Estimates, from a fitted model

For each compound: ML-estimated band gap [electron volts]; ML-estimated enthalpy of formation ΔH_f [eV/atom]; ML-estimated high-frequency dielectric constant; ML-estimated volume per atom [Å³]; ML-estimated compression modulus [GPa]
Cs2MnH12S2O14 4.78 -1.43 2.3 12.01 21.8
rhombohedral BaSb6Te10 (space group R-3m, No. 166) 0.35 -0.31 38 33.0 36.6
Ba25TiO39 3.00 -2.52 3.6 18.58 68
K5GeSb3 0.90 -0.49 7.1 36.5 17.2
Ba2Se3 (barium selenide) 1.81 -1.83 5.9 32.5 34.5
Rb2Sn0.97Ga0.01I5.99 (rubidium tin gallium iodide) 1.32 -1.01 4.5 42.8 10.8
La6Mn4Be3Te2Se14 1.46 -1.53 8 24.0 58
ordered Sr2ZnAs0.75P1.25 1.49 -1.04 8 26.0 49.9
InCuGeTe0.4Se3.6 1.32 -0.44 8 25.3 40.8
tetragonal CsPrTe4 (cesium praseodymium telluride) (space group P4/nbm, No. 125) 0.96 -1.11 9 38.1 28.2
CsHCF6 9.84 -2.26 1.7 16.08 9.4
Y0.1Tb0.9PO4 8.05 -3.41 3.1 12.22 143
cesium selenide (Cs2Se) 3.26 -1.32 3.8 44.1 13.8
RbDyTi3S8 (rubidium dysprosium titanium sulfide) 0.73 -1.65 7.2 23.5 35.1
Bi3BS6 1.28 -0.38 10 23.2 37.5
O2.91Fe0.09N (space group P6/mmm) 3.04 -0.24 2.8 13.60 13.9